ML estimates for real and hypothetical materials.

formula, method, remark, electron injection barrier [eV]
"Fm-3m NbN(100) on Fm-3m NaCl(100), fit 2", ML-r2SCAN+rVV10 with HSE06 band edges, this method failed a lab check, 1.6
orthorhombic ScAlO₃(100) with a Heusler Co₂MnSn(100) overlayer, ML-r2SCAN+rVV10 with HSE06 band edges, this method failed a lab check, 2.3
"tetragonal HfO₂(101) with a hexagonal Ti₂AlC(0001) overlayer, fit 2", ML-r2SCAN+rVV10 with HSE06 band edges, this method failed a lab check, 1.4
cubic Cu₃NbS₄(100) with a C15 PrMg₂(111) overlayer, ML-r2SCAN+rVV10 with HSE06 band edges, this method failed a lab check; 4f levels left out, 0.6
tetragonal CdAs₂(100) with a rock-salt PaN(100) overlayer, ML-r2SCAN+rVV10 with HSE06 band edges, this method failed a lab check, 0.1
cubic KTaO₃(110) with a cubic DyH₂(111) overlayer, ML-r2SCAN+rVV10 with HSE06 band edges, this method failed a lab check; 4f levels left out, -0.3
P-3m1 TiSe2(0001) on P63mc CdS(10-10), ML-r2SCAN+rVV10 with HSE06 band edges, this method failed a lab check, 1.3
zinc-blende AlSb(100) with a hexagonal AuSn(10-10) overlayer, ML-r2SCAN+rVV10 with HSE06 band edges, this method failed a lab check, 1.1
cubic CeO₂(111) with a fcc Pt(110) overlayer, ML-r2SCAN+rVV10 with HSE06 band edges, this method failed a lab check, 0.8
rhombohedral NaBiO₃(0001) with a monoclinic CoGe(100) overlayer, ML-r2SCAN+rVV10 with HSE06 band edges, this method failed a lab check, -0.6
Fm-3m Pt(110) on R3m GeTe(11-20), ML-r2SCAN+rVV10 with HSE06 band edges, this method failed a lab check, 0.7
tetragonal Cu₂ZnSiTe₄(110) with a fcc Pd(100) overlayer, ML-r2SCAN+rVV10 with HSE06 band edges, this method failed a lab check, 0.6
Fm-3m Ag(111) on P4/nmm BaZrN2(001), ML-r2SCAN+rVV10 with HSE06 band edges, this method failed a lab check, 1.3
hexagonal MoS₂(0001) with a cubic RhSi(100) overlayer, ML-r2SCAN+rVV10 with HSE06 band edges, this method failed a lab check, 0.5
chalcopyrite MgGeP₂(100) with a tetragonal TaO₂(100) overlayer, ML-r2SCAN+rVV10 with HSE06 band edges, this method failed a lab check, 1.2
cubic K₂Se(111) with a trigonal Ag₂F(10-10) overlayer, ML-r2SCAN+rVV10 with HSE06 band edges, this method failed a lab check, 1.6
scheelite-type ZrGeO₄(001) with a fcc Ag(100) overlayer, ML-r2SCAN+rVV10 with HSE06 band edges, this method failed a lab check, 1.1
cubic LaN(100) with a TiSi₂(010) [Cmcm] overlayer, ML-r2SCAN+rVV10 with HSE06 band edges, this method failed a lab check, -0.5
orthorhombic GeSe(100) with a tetragonal TaTe₄(100) overlayer, ML-r2SCAN+rVV10 with HSE06 band edges, this method failed a lab check, 1.1
monoclinic Y₂MoO₆(100) with a rhombohedral Ti₈C₅(0001) overlayer, ML-r2SCAN+rVV10 with HSE06 band edges, this method failed a lab check, 0.3
cubic Cs₂SnCl₆(111) with an orthorhombic ZrGe₂(010) overlayer, ML-r2SCAN+rVV10 with HSE06 band edges, this method failed a lab check, 0.1
rhombohedral AlF₃(10-14) with a hexagonal NiAs(10-10) overlayer, ML-r2SCAN+rVV10 with HSE06 band edges, this method failed a lab check, 3.4
rhombohedral BaGeF₆(11-20) with a TaN(11-20) [P-62m] overlayer, ML-r2SCAN+rVV10 with HSE06 band edges, this method failed a lab check, 3.4
P63/mmc Zr3Al3C5(0001) on I4/mmm Sr2TiO4(001), ML-r2SCAN+rVV10 with HSE06 band edges, this method failed a lab check, 0.0
tetragonal Ba₂ZnN₂(110) with a monoclinic CoGe(100) overlayer, ML-r2SCAN+rVV10 with HSE06 band edges, this method failed a lab check, 0.1
rhombohedral Al₄C₃(0001) with a rutile RuO₂(100) overlayer, ML-r2SCAN+rVV10 with HSE06 band edges, this method failed a lab check, 1.6
orthorhombic BaSi₂O₅(100) with a cubic YB₁₂(100) overlayer, ML-r2SCAN+rVV10 with HSE06 band edges, this method failed a lab check, 1.7
olivine-type BeAl₂O₄(010) with a hexagonal NbSe₂(0001) overlayer, ML-r2SCAN+rVV10 with HSE06 band edges, this method failed a lab check, 5.4
orthorhombic ScAlN₂(100) [wurtzite (11-20)] with a cementite-type Cr₃C(010) overlayer, ML-r2SCAN+rVV10 with HSE06 band edges, this method failed a lab check, 1.5
rhombohedral MgCN₂(01-12) with a fcc Ni(100) overlayer, ML-r2SCAN+rVV10 with HSE06 band edges, this method failed a lab check, 2.3
zircon-type HfSiO₄(100) with a tetragonal CuAl₂(101) overlayer, ML-r2SCAN+rVV10 with HSE06 band edges, this method failed a lab check, 2.1
"hexagonal BaAgP(11-20) with a rhombohedral Bi(0001) overlayer, fit 2", ML-r2SCAN+rVV10 with HSE06 band edges, this method failed a lab check, 0.4